Learned estimates of DFT results for known or invented materials (not first-principles results)

[ML-DD-RSH-CAM] LiNbO3 [R3c], Fe on Li's site (remark: further charges may be stable): donor level (1+/0) above Ev = 5.5 eV
[ML-G0W0 from HSE06 with spin-orbit coupling] Cu₂CoSiS₄ [Pmn2₁, No. 31]: predicted E_gap = 2.3 eV
[ML-r2SCAN] CaAg₂SiS₄ [Pmmm, No. 47]: total (electronic + ionic) dielectric constant = 14
[ML-r2SCAN] (211) Ra₃Tm₄O₁₂ surface [Im-3m, No. 229]: electron work function = 4.4 eV
[ML-r2SCAN+rVV10 with HSE06 band edges] monolayer Sb₂Te₃ on a Ru(10-11) electrode (remark: this method failed a lab check): ΦBn = -0.2 eV
[ML-HSE06] Mn₂V₂O₇ [P2₁/c, No. 14]: predicted E_gap = 2.8 eV
[ML-r2SCAN] Na₂UTeO₇ [Imma, No. 74]: isotropic average of the lattice thermal conductivity tensor at 300 K without isotopic disorder (phonon Boltzmann equation, r2SCAN meta-GGA) = 1.8 W/m·K
[ML-r2SCAN+U] (10-2) Sr₂InTeO₆ surface [P2₁/c, No. 14]: electron work function = 3.6 eV
[ML-r2SCAN] NbHfS2 [P-3m1]: bulk modulus B0 = 151 GPa
[ML-r2SCAN] (11-23) Zr₈Ga₄Co₉Sb₃ surface [R-3, No. 148]: energy of oxygen adsorption with the regularized-restored SCAN (r²SCAN) functional = -2.5 eV
[ML-r2SCAN+rVV10] TiSi(110)/AgAlO₂(10-10) junction (remark: this method failed a lab check): work of separation W_sep = 1.7 J/m²
[ML-r2SCAN] MgB₂C₂ [R3m, No. 160]: me* = 0.5 m_0
[ML-RPBE] (115) TmPt₁₅In₄ surface [P4/mmm, No. 123]: oxygen adsorption energy calculated with the RPBE functional = 0.8 eV
[ML-r2SCAN] (103) Li₂CuGeS₄ surface [I-42m, No. 121]: surface energy = 0.5 J/m²
[ML-HSE06 + spin-orbit coupling] Ga₀.₀₆₂₅In₀.₉₃₇₅As/AlSb₀.₆₈₇₅As₀.₃₁₂₅ heterostructure, (110) orientation, at the in-plane lattice constant of GaSb (remark: this method failed a lab check): Ev(first layer) - Ev(second layer) = -0.1 eV
[ML-r2SCAN with HSE06 band edges] NaPbB₅O₉ [P2₁/c, No. 14], Ni_Na (remark: further charges may be stable): donor level (1+/0) above Ev = 3.6 eV